{"formula": "NiZr₂", "sg": "No. 12", "xc": "ML-r2SCAN meta-GGA", "elastic modulus c33 [GPa]": 172}
{"formula": "ScIrGaSi₄", "sg": "No. 123", "xc": "ML-r2SCAN meta-GGA", "elastic modulus c33 [GPa]": 215}
{"formula": "HfVNi₄", "sg": "No. 71", "xc": "ML-r2SCAN meta-GGA", "elastic modulus c33 [GPa]": 345}
{"formula": "HfTi3Ni2", "sg": "Cmcm", "xc": "ML-r2SCAN meta-GGA", "elastic modulus c33 [GPa]": 202}
{"formula": "La₃Au₄Ge₄", "sg": "No. 12", "xc": "ML-r2SCAN meta-GGA", "elastic modulus c33 [GPa]": 153}
{"formula": "CaLa₄Lu₅", "sg": "No. 156", "xc": "ML-r2SCAN meta-GGA", "elastic modulus c33 [GPa]": 66}
{"formula": "SrTa₃O₆", "sg": "No. 193", "xc": "ML-r2SCAN meta-GGA", "elastic modulus c33 [GPa]": 179}
{"formula": "La₂₄In₅Ge₁₂", "sg": "No. 4", "xc": "ML-r2SCAN meta-GGA", "elastic modulus c33 [GPa]": 80}
{"formula": "ScAlB₄", "sg": "No. 55", "xc": "ML-r2SCAN meta-GGA", "elastic modulus c33 [GPa]": 343}
{"formula": "Sr₆Ca₄In₁₅Sn₂₀Au₅", "sg": "No. 82", "xc": "ML-r2SCAN meta-GGA", "elastic modulus c33 [GPa]": 75}
{"formula": "La₂Pt₇Ga₁₂", "sg": "No. 174", "xc": "ML-r2SCAN meta-GGA", "elastic modulus c33 [GPa]": 190}
{"formula": "Y₂HgBi₂", "sg": "No. 57", "xc": "ML-r2SCAN+rVV10", "elastic modulus c33 [GPa]": 95}
{"formula": "Ag₂InTa₂S₆", "sg": "No. 12", "xc": "ML-r2SCAN meta-GGA", "elastic modulus c33 [GPa]": 91}
{"formula": "Y3P2S", "sg": "P-3m1", "xc": "ML-r2SCAN meta-GGA", "elastic modulus c33 [GPa]": 156}
{"formula": "LaBiIr₄Ge₄", "sg": "No. 123", "xc": "ML-r2SCAN meta-GGA", "elastic modulus c33 [GPa]": 176}
{"formula": "NaBa3Be3(BO3)3F4", "sg": "R3m", "xc": "ML-r2SCAN meta-GGA", "elastic modulus c33 [GPa]": 94}